{"formula": "MgHg2S3", "sg": "Cmc21", "case": "temperature: 300", "xc": "ML-r²SCAN+rVV10", "mean lattice thermal conductivity with one isotope of each element at 300 K by the Boltzmann equation in r2SCAN [W/(m K)]": 0.61}
{"formula": "Ba2CuMgCr2F14", "sg": "C2/c", "xc": "ML-r2SCAN meta-GGA", "hole mass [m_e]": 44}
{"formula": "V3Pd7As4", "sg": "C2/m", "xc": "ML-r2SCAN meta-GGA", "plasma frequency [eV]": 1.74}
{"formula": "interface between NiAl (110) and B-terminated aluminium diboride-type AlB2 (10−14)", "xc": "ML-r²SCAN+rVV10", "remark": "this method failed a lab check", "work of separation [J/m²]": 2.65}
{"formula": "amorphous Ga0.97Mg0.03O1.485", "xc": "an ML model of a learned potential", "density [g/cm³]": 4.24}
{"formula": "CoTeSb", "sg": "P4mm", "xc": "ML-r²SCAN+rVV10", "shear modulus [GPa]": 67}
{"formula": "PuS2Cl2", "sg": "C2/m", "xc": "ML-r²SCAN+rVV10", "mean electron mass [electron masses]": 19.2}
{"formula": "Ba2PoO4", "sg": "I4/mmm", "xc": "ML-r2SCAN meta-GGA", "mean electron mass [electron masses]": 0.272}
{"formula": "Ag2InAlTe4", "sg": "I-4", "case": "Be on Al's site", "xc": "ML-r²SCAN+rVV10 with HSE06 band edges", "remark": "further charges may be stable", "transition level above valence band (0/-1) [eV]": 0.03}
{"formula": "amorphous Si0.64Mg0.23Ti0.13O1.77", "xc": "ML-r²SCAN with HSE06's shift", "remark": "a learned potential made the glass; this method failed a lab check", "estimated Tauc gap [eV]": 4.58}
{"formula": "NiTa2O6", "sg": "P321", "xc": "ML-r²SCAN+U and HSE06", "electronic permittivity": 4.98}
{"formula": "AsO(PO4)", "sg": "C2/c", "xc": "ML-r2SCAN meta-GGA", "estimated band gap [eV]": 3.64}
{"formula": "La2Rh2Zn", "sg": "P4mm", "xc": "ML-r2SCAN meta-GGA", "energy of formation [eV per atom]": -0.67}
{"formula": "Te-doped Ir at 600 K", "xc": "ML-r2SCAN meta-GGA", "free energy of segregation to grain boundaries [eV]": -1.33}
{"formula": "Bi", "sg": "C2/m", "case": "dilute Al solute", "xc": "ML-r²SCAN+rVV10", "heat of solution from its element [eV]": 0.59}
{"formula": "RhAl2O4F", "sg": "P32", "case": "fluorine-site chlorine", "xc": "ML-HSE06 hybrid DFT", "remark": "further charges may be stable", "transition level above valence band (+1/0) [eV]": 0.41}
{"formula": "Ag3SiF8", "sg": "C222", "xc": "ML-rev-vdW-DF2", "energy of formation [eV per atom]": -1.99}
{"formula": "amorphous Al64Ge23P13 oxide", "xc": "ML-r²SCAN+rVV10", "remark": "a learned potential made the glass", "formation energy [eV/atom]": -2.71}
{"formula": "Si-doped Co at 600 K", "xc": "ML-r2SCAN meta-GGA", "free energy of segregation to grain boundaries [eV]": -0.29}
{"formula": "In0.9375Al0.0625As0.5P0.5/In0.4375Ga0.5625As0.5Sb0.5 on InP(001)", "xc": "ML-HSE06 + spin-orbit coupling", "remark": "this method failed a lab check", "hole barrier from the first layer into the second [eV]": -0.73}
{"formula": "Y5Rh2Al", "sg": "I4/mcm", "xc": "ML-r2SCAN meta-GGA", "plasma frequency [eV]": 2.29}
{"formula": "amorphous TaHfOxNy (Ta:Hf = 84:16, O:N = 45:55)", "xc": "ML-r²SCAN with HSE06's shift", "remark": "a learned potential made the glass; this method failed a lab check", "estimated Tauc gap [eV]": 3.09}
{"formula": "Cu3Ge (100) [Pmmn] on a ZnTiO3 (0001) [R-3] substrate, coincidence cell 2", "xc": "ML-r²SCAN+rVV10", "remark": "this method failed a lab check", "work of separation [J/m²]": 0.91}
{"formula": "Hf3Zr2N4", "sg": "C2/m", "case": "neutral nitrogen vacancy, N-rich conditions", "xc": "ML-r2SCAN meta-GGA", "defect formation energy [eV]": 3.72}